Estimated by a model fitted to DFT

| compound | symmetry | case | theory | remark | result |
|---|---|---|---|---|---|
| Ga2O3 | - | interstitial H, q = -1, β-phase | ML-r2SCAN | - | migration barrier 0.95 eV |
| bixbyite In2O3 | Ia-3 | complex of Nb on the In site and a H atom at an interstitial site | estimated HSE06 | - | binding energy for Nb_In(+2) + H_i(+1) + 2 e⁻ → Nb_In–H_i(+1) -0.47 eV |
| 4H-SiC | P63mc | Mg at a site normally held by C directly beside S substituting for Si | ML-predicted HSE06 | shallow levels aren't counted | +2/+1 level relative to the VBM 0.59 eV |
| Hf0.5Zr0.5O2 in hafnia's polar orthorhombic form, with Hf and Zr in alternate (001) planes | - | substitutional zinc on the hafnium sublattice next to an extra, interstitial oxygen atom | ML-HSE06 | - | equilibrium binding energy at the host's own trapped hole's level 1.14 eV |
| c-Si | - | 1NN complex of the Cu interstitial with the F_i defect | ML-HSE06 | shallow levels aren't counted | transition level above valence band (+2/0) 0.27 eV |
| hexagonal La2O3 | P-3m1 | I_O substitution paired with Zr at a La site | estimated HSE06 | - | binding energy in the neutral charge state 1.38 eV |
| B1 MgO | - | Na atom at an interstitial site beside a P_O substitution | ML-estimated HSE06 | - | binding energy (positive if they attract) (P_O(+1) + Na_i(+1) → P_O–Na_i(+2)) -0.12 eV |
| zincite (ZnO) | - | As on Zn's site next to C on Zn's site | surrogate HSE06 | - | complex binding energy with E_F at mid-gap 0.03 eV |
| hexagonal GaN | - | Fe substituting for Ga paired with a K atom occupying a Ga site | ML-HSE06 | shallow levels aren't counted | energy of the -1/-2 transition above the valence band top 1.55 eV |
| hexagonal BN | - | complex of calcium replacing a boron atom and cadmium on the boron site | ML-HSE06 | - | fixed-charge binding energy (q = +2) 1.17 eV |
| monoclinic HfO2 | - | F substituting for O paired with Nb replacing a Hf atom | ML-predicted HSE06 | - | binding energy in the neutral charge state 1.45 eV |
| monoclinic ZrO2 | P21/c | single Ti atom replacing Zr in the first coordination shell of Re at a site normally held by Zr | ML-HSE06 | - | energy lowering upon pairing, Re_Zr(+3) + Ti_Zr(0) → Re_Zr–Ti_Zr(+3) 0.25 eV |
| α-quartz SiO2 | - | P_Si-Li_i pair | estimated HSE06 | shallow levels aren't counted | ε(+2/0) referenced to the valence band edge 4.31 eV |
| wurtzite AlN | - | first-neighbour pair formed by the Hf_Al substitutional defect and substitutional As on the N site | ML-HSE06 | shallow levels aren't counted | energy of the +1/0 transition below the conduction band bottom 1.03 eV |
| diamond (C) | - | nearest-neighbor pair of interstitial O and Al replacing a C atom | surrogate HSE06 | - | complex binding energy, Al_C(-1) + O_i(0) → Al_C–O_i(-1) 0.91 eV |
| alpha-Ge | - | substitutional Mn on the Ge sublattice next to N substituting for Ge | ML-estimated HSE06 | - | charge-neutral pair binding energy 1.41 eV |